Machine-learning estimates, not calculations

When VB (010) (Cmcm)/YH2 (111) (Fm-3m) is calculated with ML-r²SCAN+rVV10, the work per unit area to separate the interface into two free surfaces is 2.67 J m-2.
We ran ML-r²SCAN+rVV10 on HoTl (111) (Pm-3m)/LaN (100) (Fm-3m) (remark: this method failed a lab check: work of separation) and found that its work per unit area to separate the interface into two free surfaces is 1.4 J m-2.
We ran ML-r²SCAN+rVV10 on P6422 TaSi2(10-10) on Pm-3m FeCo(110) and found that its work per unit area to separate the interface into two free surfaces is 3.98 J m-2.
We ran ML-r²SCAN+rVV10 on MgAu (110) (Pm-3m)/LaRu2 (100) (Fd-3m) and found that its work per unit area to separate the interface into two free surfaces is 2.42 J m-2.
We ran ML-r²SCAN+rVV10 on CrB (010) (Cmcm)/Li2S (111) (Fm-3m) (remark: this method failed a lab check: work of separation) and found that its work per unit area to separate the interface into two free surfaces is 1.01 J m-2.
When Ba(110) on BaWO4(001) (scheelite structure) is calculated with ML-r²SCAN+rVV10 (remark: this method failed a lab check: a work of adhesion's change between two substrates), the reversible work per unit area to separate the interface into two free surfaces is 0.64 J m-2.
When CuInS2 (110) (I-42d)/InGaP2 (112) (P-4m2) [zincblende (110)] is calculated with ML-r²SCAN+rVV10, the work per unit area to separate the interface into two free surfaces is 1.51 J m-2.
When TiSb2 (101) (I4/mcm)/WB (001) (I4_1/amd) is calculated with ML-r²SCAN+rVV10, the work per unit area to separate the interface into two free surfaces is 2.45 J m-2.
We ran ML-r²SCAN+rVV10 on MoB2 (10-11) (R-3m)/La2O3 (01-11) (P-3m1) (remark: this method failed a lab check: work of separation) and found that its work per unit area to separate the interface into two free surfaces is 1.45 J m-2.
We ran ML-r²SCAN+rVV10 on P63/mmc Co(0001) on R-3m Sr3P2O8(01-15) (remark: this method failed a lab check: work of separation) and found that its work per unit area to separate the interface into two free surfaces is 0.86 J m-2.
When SrHfO3 (001) (Pnma)/SrZrO3 (001) (Pnma) is calculated with ML-r²SCAN+rVV10, the work per unit area to separate the interface into two free surfaces is 3.35 J m-2.
When Cmcm NiB(010) on P4/mbm Mo3B2(201) is calculated with ML-r²SCAN+rVV10, the work per unit area to separate the interface into two free surfaces is 3.68 J m-2.
When YRh2 (110) (Fd-3m)/Ag3AsSe3 (11-20) (R3c) is calculated with ML-r²SCAN+rVV10 (remark: this method failed a lab check: work of separation), the work per unit area to separate the interface into two free surfaces is 2.24 J m-2.
When PtO2 (110) (Pnnm)/LaCuO2 (01-12) (R-3m) is calculated with ML-r²SCAN+rVV10, the work per unit area to separate the interface into two free surfaces is 1.79 J m-2.
We ran ML-r²SCAN+rVV10 on P4/mbm Hf3Si2(111) on I4/mcm CuAl2(101) and found that its work per unit area to separate the interface into two free surfaces is 3.1 J m-2.
When an Au (001) coating on LaScO3 (100) is calculated with ML-r²SCAN+rVV10 (remark: this method failed a lab check: a work of adhesion's change between two substrates), the reversible work per unit area to separate the interface into two free surfaces is 1.07 J m-2.
We ran ML-r²SCAN+rVV10 on V (111) (Im-3m)/Nb3Sn (111) (Pm-3n) and found that its work per unit area to separate the interface into two free surfaces is 4.96 J m-2.
When C2/m Nb2Se(001) on Im-3m Nb(110) is calculated with ML-r²SCAN+rVV10, the work per unit area to separate the interface into two free surfaces is 2.89 J m-2.
We ran ML-r²SCAN+rVV10 on CeO2 (111) (Fm-3m)/BaO (100) (Fm-3m) and found that its work per unit area to separate the interface into two free surfaces is 0.56 J m-2.
When MgH2 (101) (P4_2/mnm)/TiO2 (101) (P4_2/mnm) is calculated with ML-r²SCAN+rVV10, the work per unit area to separate the interface into two free surfaces is 2.19 J m-2.
We ran ML-r²SCAN+rVV10 on P6/mmm LaCu2(0001) on P63/mmc BaAgP(11-20) (remark: this method failed a lab check: work of separation) and found that its work per unit area to separate the interface into two free surfaces is 1.89 J m-2.
When LiRhO2 (0001) (R-3m)/Ta3N5 (001) (Cmcm) is calculated with ML-r²SCAN+rVV10, the work per unit area to separate the interface into two free surfaces is 2.05 J m-2.
We ran ML-r²SCAN+rVV10 on SrHg (100) (Pm-3m)/B6O (0001) (R-3m) (remark: this method failed a lab check: work of separation) and found that its work per unit area to separate the interface into two free surfaces is 2.17 J m-2.
When an Al (001) coating on Li3PO4 (110) is calculated with ML-r²SCAN+rVV10 (remark: this method failed a lab check: a work of adhesion's change between two substrates), the reversible work per unit area to separate the interface into two free surfaces is 0.36 J m-2.
We ran ML-r²SCAN+rVV10 on CuI (110) (F-43m)/Sr2NBr (10-14) (R-3m) and found that its work per unit area to separate the interface into two free surfaces is 0.64 J m-2.
When Co2FeAl (110) (Fm-3m)/CaSnO3 (10-14) (R-3) is calculated with ML-r²SCAN+rVV10 (remark: this method failed a lab check: work of separation), the work per unit area to separate the interface into two free surfaces is 1.76 J m-2.
We ran ML-r²SCAN+rVV10 on Ta2Si (101) (I4/mcm)/Ga2O3 (100) (C2/m) (remark: this method failed a lab check: work of separation) and found that its work per unit area to separate the interface into two free surfaces is 1.48 J m-2.
When a Sr (001) coating on AlF3 (11−20) is calculated with ML-r²SCAN+rVV10 (remark: this method failed a lab check: a work of adhesion's change between two substrates), the reversible work per unit area to separate the interface into two free surfaces is 0.62 J m-2.
When Ti5Si4 (001) (P4_12_12)/NiSi (011) (Pnma) is calculated with ML-r²SCAN+rVV10, the work per unit area to separate the interface into two free surfaces is 3.41 J m-2.
When ThIr5 (10-10) (P6/mmm)/NiSi (011) (Pnma) is calculated with ML-r²SCAN+rVV10, the work per unit area to separate the interface into two free surfaces is 4.51 J m-2.
When TaRu (110) (P4/mmm)/YZn (110) (Pm-3m) is calculated with ML-r²SCAN+rVV10, the work per unit area to separate the interface into two free surfaces is 3.38 J m-2.
When Ag2O3 (010) (Fdd2)/TiO2 (112) (I4_1/amd) is calculated with ML-r²SCAN+rVV10, the work per unit area to separate the interface into two free surfaces is 1.4 J m-2.